Machine-learning estimates, not calculations

At the ML-estimated HSE06 level, the gallium-fluorine pair (Ga<sub>C</sub>–F<sub>i</sub>) in C (carbon) [Fd-3m] shows an E<sub>b</sub> (positive means attraction) for (Ga<sub>C</sub>-F<sub>i</sub>)[-] from Ga<sub>C</sub>[0] + F<sub>i</sub>[-] of 1.02 eV.